Surrogate-model predictions

Formula; Method; Remark; Ideal work of separation [J m⁻²]
Pm-3m NiAl(110) on P3121 GeO2(01-11); estimated r²SCAN+rVV10; this method failed a lab check: work of separation; 2.19
Fm-3m Pb(110) on I4/mcm CoSn2(101); estimated r²SCAN+rVV10; -; 1.22
TiGe2(010) grown on AlPO4(0001); estimated r²SCAN+rVV10; this method failed a lab check: work of separation; 1.27
Yb(111) grown on Ta2AlC(0001); estimated r²SCAN+rVV10; -; 3.03
AlB2-type YSi2(10-10) grown on Ir(111); estimated r²SCAN+rVV10; -; 4.22
Na(110)–Sr-terminated SrHfO3(101) interface; estimated r²SCAN+rVV10; this method failed a lab check: a work of adhesion's change between two substrates; 0.54
Fm-3m Co(100) on Fm-3m LaS(100); estimated r²SCAN+rVV10; -; 1.97
P63/mmc Co(10-10) on Cmcm V2B3(111); estimated r²SCAN+rVV10; -; 3.95
Pt(100) grown on ZnIn2Te4(100); estimated r²SCAN+rVV10; this method failed a lab check: work of separation; 2.32
I4/mcm TlInSe2(110) on R-3c NaNO3(10-14); estimated r²SCAN+rVV10; -; 0.32
YPt2(110) grown on MgAg(110); estimated r²SCAN+rVV10; -; 2.74
Ru4Si3(001) grown on Tc(10-10); estimated r²SCAN+rVV10; -; 4.39